Machine-learning estimates, not calculations

At the surrogate r2SCAN+rVV10 level, ZrRu(110) on top of iron monostannide (0001) shows a work of separation of 3.63 J/m².